According to ML-r²SCAN+rVV10, the PtNI homobilayer (remark: this method failed a lab check) has a work of separation of 0.30 J m-2.

At the ML-r²SCAN+U level, Mn1 Np1 O6 Ra2 (Fm-3m, no. 225) shows a shear modulus μ of 56 GPa.

At the ML-r²SCAN+U level, K2ZnP2O7 (P42/mnm) shows an effective mass of electrons of 0.5 m_0.

At the ML-r²SCAN+rVV10 level, non-crystalline HfO2–TiO2 (76 mol% HfO2, 24 mol% TiO2) (remark: a learned potential made the glass) shows a mass per unit volume of 8.3 g/cm3.

According to ML-DFT-r2SCAN, zirconium in silver at 900 K has a grain boundary segregation free energy of -0.1 eV.

At the ML-DFT-HSE06 level, the Hg1 Mg2 S6 W1(110) surface (C2/c, no. 15) (from the bulk band edges) shows a valence band maximum below the vacuum level of 6.7 eV.

At the ML-r²SCAN+rVV10 level, Rb3Ca2La3Pb4S12 (Pnma) shows an effective mass of electrons of 0.6 m_0.

At the ML-r²SCAN with HSE06 band edges level, Cd on Zn's site in Cu2ZnSiTe2S2 (C2) (remark: further charges may be stable) shows an E(0/1-) - E_VBM of 1.7 eV.

According to ML-HSE06 + spin-orbit coupling, the junction between In0.3125Ga0.6875As0.5625P0.4375 and AlAs0.875P0.125 grown on GaAs(001) (remark: this method failed a lab check) has an E_c(AlAs0.875P0.125) - E_c(In0.3125Ga0.6875As0.5625P0.4375) of 0.1 eV.

At the ML-DFT-r2SCAN level, α-Ga2O3(11-20) with a LaOs2 overlayer shows an energy per unit interface area of -3.4 J m-2.

According to ML-HSE06 + spin-orbit coupling, Si0.9375Sn0.0625/Si0.625Ge0.375 on Si(001) (remark: this method failed a lab check) has an E_v(Si0.9375Sn0.0625) - E_v(Si0.625Ge0.375) of -0.1 eV.

According to ML-r²SCAN+rVV10, the As1 Fr16 Ir7(110) surface (I-42m, no. 121) has a work function Φ of 1.9 eV.

According to ML-DFT-r2SCAN, non-crystalline Ge3Te97 (at.%) (remark: a learned potential made the glass) has a static dielectric constant of 39.

At the ML-DFT-HSE06 level, Al1 Ca2 Mg1 O6 (C2/m, no. 12) shows an estimated VBM–CBM gap of 0.0 eV.

According to ML-DFT-HSE06, the Ag1 Mg4 O24 P6(001) surface (P-1, no. 2) (from the bulk band edges) has a valence band maximum below the vacuum level of 9.2 eV.

At the ML-DFT-HSE06 level, interstitial N in In2AlN3 (Imm2) (remark: further charges may be stable) shows an E(1+/0) - E_VBM of 1.6 eV.